{"compound": "Pr2TiO5", "space_group": "Pnma", "method": "ML-r2SCAN+rVV10", "shear elastic modulus [GPa]": 62}
{"compound": "DyCrGeO₅", "space_group": "Pbam", "method": "ML-r2SCAN+U", "shear elastic modulus [GPa]": 97}